Neural-network predictions for known or invented materials (not first-principles results):

AgAl5Se8 (space group P-4) by ML-r2SCAN → bulk modulus B 41.3 GPa
Zr(10-10)/monolayer GaS junction by ML-r2SCAN+rVV10 with HSE06 band edges (remark: this method failed a lab check) → Schottky barrier height for electrons 1.74 eV
FrLaGe7As14S37 (space group Cmce) by ML-r2SCAN+rVV10 → G 11.7 GPa
crystalline Zr3WC4 on amorphous SiO2 by ML-r2SCAN (remark: a learned potential made the glass) → unrelaxed Wad 1.04 J m-2
lanthanum phosphide(100) surface (space group Fm-3m) by ML-RPBE → RPBE adsorption energy of H 0.52 eV
GdIrO3(011) surface (space group Imma) by ML-r2SCAN → surface formation energy 1.66 J m-2
La4N2O3(100) surface (space group C2/c), from the bulk band edges by ML-HSE06 → valence band maximum below the vacuum level 3.57 eV
LaY7O12 (space group C2/c) by ML-r2SCAN → average electron effective mass 0.63 m_0